These calculated values have been blurred a little, so none is exact.

The table lists the approximate DFT-HSE06 (0/−) acceptor level below the conduction band for a Mn atom occupying an Al lattice site (MnAl) in w-aluminium nitride as about 3.02 eV.
Method: approximate DFT-HSE06; property: (−/2−) double acceptor level below the conduction band; structure: a vacant W site (VW) in tungstenite (tungsten(IV) sulfide) (P6<sub>3</sub>/mmc); value: 0.41 eV.
Question: For a B–Ge defect pair (BSi–GeSi) in 4H-carborundum, what is the (0/−) acceptor level below the conduction band in approximate DFT-HSE06? Answer: about 3.2 eV.
Next is a Ga–Ga defect pair (GaTi–GaTi) in rutile titanium(IV) oxide (remark: sensitive to the host's soft mode; Ga_Ti–Ga_Ti can rearrange into a lower defect), where approximate DFT-HSE06 puts the (0/2−) transition level below the conduction band at about 2.90 eV.
The approximate DFT-HSE06 functional places the (2+/+) double donor level below the conduction band for a La–vacancy defect pair (LaCa–VCa) in alpha-calcium difluoride (remark: the host may rearrange around La_Ca–v_Ca(+2); a lower state of La_Ca–v_Ca(+2) may be missing; the host may rearrange around La_Ca–v_Ca(+1)) at about 8.3 eV.
In the case of Bi on Ge's site next to C on Ge's site in diamond-cubic Ge (Fd-3m), the (+/0) donor level below the conduction band from approximate DFT-HSE06 is about -0.16 eV.
For the (2−/4−) transition level below the conduction band for a C–Mg defect pair (CO–MgZr) in monoclinic zirconium(IV) oxide, the approximate DFT-HSE06 value is about 1.40 eV.
The table lists the approximate DFT-HSE06 (4+/0) transition level below the conduction band for a S–Si defect pair (SO–SiHf) in monoclinic hafnium(IV) oxide (remark: S_O–Si_Hf(+4) has rearranged away from the named sites; a level of S_O–Si_Hf may be missing) as 3.03 eV.
The approximate DFT-HSE06 result for the (0/−) acceptor level below the conduction band of C on Si's site next to interstitial C in 4H-SiC (P63mc) is 0.31 eV.
Applied to a F–N defect pair (FO–NO) in o-hafnium(IV) oxide (Pca2<sub>1</sub>), approximate DFT-HSE06 gives the (4+/2+) transition level below the conduction band as 4.5 eV.
For Au on Si's site next to P on Si's site in diamond cubic Si (Fd-3m) (remark: at or just beyond a band edge in HSE06), approximate DFT-HSE06 gives the (−/2−) double acceptor level below the conduction band as -0.46 eV.
Evaluating the (+/0) donor level below the conduction band for a C–N defect pair (CN–NO) in sinoite (disilicon dinitride oxide) with approximate DFT-HSE06 gives about 6.13 eV.
